README: all listed values are machine-learned estimates of what the stated method would give and should not be cited as calculations or measurements. Some random noise has been added.

The binding energy (positive if they attract) (between neutral defects) for Pd on the Al site paired with Si on the O site (Pd(Al)–Si(O)) in rhombohedral lanthanum aluminate (R-3c, rhombohedral), according to estimated HSE, is about 1.5 eV.
Property: solute segregation energy (energy with the dopant at its preferred interface site less that with it in the semiconductor); system: an extra Ru atom between lattice sites at an interface site in the Sn/Si(111) stack (remark: an idealized interface); estimated r²SCAN value: -1.6 eV.
In the estimated r²SCAN description of Li at an interstitial site at the boundary between Si(001) and a film of WC (remark: an idealized interface), the best-site segregation energy (interface minus semiconductor interior) is 0.12 eV.
Going by estimated HSE, the binding energy (positive if they attract) (between neutral defects) for the fluorine interstitial paired with the vanadium interstitial in diamond cubic elemental silicon should be 0.86 eV.
The table lists the estimated HSE interstitial-to-cluster binding energy for diamond-cubic Ge containing interstitial Li attached to a vacancy with four Bi on neighbouring lattice sites (remark: all defects neutral) as 1.1 eV.
Note that the estimated r²SCAN relaxed work of separation (cost per unit area of detaching the film, with the impurity on the more favourable face) for the Re(0001)/ZrO₂(-111) (baddeleyite type) junction incorporating 1/3 ML of Cl (remark: not checked against measurements) is about 0.05 J/m^2.
Our estimated r²SCAN estimate of the interfacial segregation energy for substitutional N sitting between the ScPt₃ film and the Si(001) surface (remark: an idealized interface) is -1.65 eV.
Checked the estimated HSE pairing energy for neutral pair from neutral constituents (isolated defects minus complex) for H on As's site next to interstitial Na in cubic BAs (F-43m) and got 3.5 eV.
Q: What is the estimated r²SCAN interface segregation energy (referenced to the dopant inside the semiconductor, negative if the best interface site attracts it) for a single Nb interstitial located at the SiGe(110)/PdSi boundary (remark: an idealized interface)? A: -2.2 eV.
The estimated r²SCAN solute segregation energy (energy with the dopant at its preferred interface site less that with it in the semiconductor) for Al at a site normally held by Si at the junction of Zr₅Ge₃ and Si(111) (remark: an idealized interface) is -0.62 eV.
Within estimated r2SCAN+rVV10, the relaxed separation work (lower of the values for leaving the impurity on the film or on the substrate) for Re(0001) bonded to Pb-ended tetragonal perovskite-type PbTiO₃(100) with O at a dose of 1.1e15 cm^-2 in between (remark: this method failed a lab check: a work of adhesion's change between two substrates) comes to 0.66 J/m^2.
[estimated r2SCAN+rVV10] The impurity-modified work of separation for an overlayer of TiN(001) on ζ-Fe2N-type V₂C(110) with 5.5 atoms of H per square nanometre at the buried interface (remark: this method has passed no lab check, and failed one on pairs that react) is 2.53 J/m^2.
Estimated r²SCAN puts the dopant segregation energy (positive if the dopant prefers the semiconductor interior to every interface site) for S substituting for Si at the interface between SrGe (relaxed from COD 2311053) and Si(110) (remark: an idealized interface) at -3.0 eV.
In the estimated r²SCAN description of Be occupying one Si site at the interface of LaGa₂ on Si(110) (remark: an idealized interface), the solute segregation energy (energy with the dopant at its preferred interface site less that with it in the semiconductor) is -1.8 eV.
Question: For In(101) in contact with fluorite-type CoSi₂(110) across an interface containing N at 1 monolayer coverage (remark: not checked against measurements), what is the relaxed separation work in estimated r²SCAN? Answer: 1.12 J/m^2.
Modelling As on a host lattice site at the junction of Ni₃Ge and Si(111) (remark: an idealized interface) with estimated r²SCAN, one finds that the interfacial dopant segregation energy is -0.46 eV.
As for the Ir(111)/orthorhombic perovskite-type CaSnO₃(001) stack with an amount of B equivalent to 0.36 ML between the layers (remark: not checked against measurements), the relaxed interfacial work of separation with estimated r²SCAN comes out at about 2.2 J/m^2.
Density functional theory with estimated HSE puts the trapping energy (energy released when the neutral cluster binds one more neutral interstitial) for a single Nb interstitial bound to a dopant-vacancy complex of composition InV in diamond cubic Si (Fd-3m) at 2.3 eV.
